| formula | space group | system | theory | remark | result |
|---|---|---|---|---|---|
| Na2MgZnF6 | Pnma | at 300 K | ML-DFT-r2SCAN | - | lattice thermal conductivity without isotope scattering 2.42 W/mK |
| BrMg2N(10-11) | R-3m | from the bulk band edges | ML-DFT-HSE06 | - | IP 5.75 eV |
| AgF48Nb8Rb7(11-23) | R-3 | - | ML-r²SCAN+rVV10 | - | IP 7.22 eV |
| C6Ga2Zr9 | C2/m | - | ML-DFT-r2SCAN | - | estimated band gap 0.00 eV |
| RhGa/AlSb(110) interface | - | - | ML-DFT-r2SCAN | - | energy per unit interface area 0.39 J/m^2 |
| Mg2NiO8Ta2 | C2/c | - | ML-r²SCAN+U and HSE06 | - | ion-clamped dielectric constant 3.92 |
| BiNiY2(102) | Pmc21 | - | an ML model of the study of adsorption in HSE06+D4 (starting from r²SCAN's structures) | - | ΔE_O* (HSE06+D4) -2.89 eV |
| glassy Ge28Se53Te19 | - | - | ML-r²SCAN+rVV10 | a learned potential made the glass | elastic modulus 15.8 GPa |